Estimates for ideal, clean interfaces

P6/mmm AlB2(0001) on P6/mmm TiB2(10-11) by surrogate r2SCAN+rVV10 -> ideal work of separation (W_sep) 3.44 J m-2
Fm-3m TiC(100) on Fm-3m Li3Sb(100) by surrogate r2SCAN+rVV10 (remark: this method failed a lab check: work of separation) -> ideal work of separation (W_sep) 0.95 J m-2
LaInO3(100) with a Ca3WO6(010) overlayer by surrogate r2SCAN+rVV10 -> ideal work of separation (W_sep) 2.54 J m-2
SnO2(100) with a Mo3Si(100) overlayer by surrogate r2SCAN+rVV10 (remark: this method failed a lab check: work of separation) -> ideal work of separation (W_sep) 2.5 J m-2
CsH(110) with a TaSb2(20-1) overlayer by surrogate r2SCAN+rVV10 (remark: this method failed a lab check: work of separation) -> ideal work of separation (W_sep) 0.59 J m-2
P6/mmm HfB2(10-11) on I4/m Nb5Te4(110) by surrogate r2SCAN+rVV10 -> ideal work of separation (W_sep) 1.59 J m-2
P63/mmc MnBi(10-10) on P3m1 CuScS2(11-20) by surrogate r2SCAN+rVV10 (remark: this method failed a lab check: work of separation) -> ideal work of separation (W_sep) 0.68 J m-2
KPrO2(0001) with a K3Sb(0001) overlayer by surrogate r2SCAN+rVV10 -> ideal work of separation (W_sep) 0.5 J m-2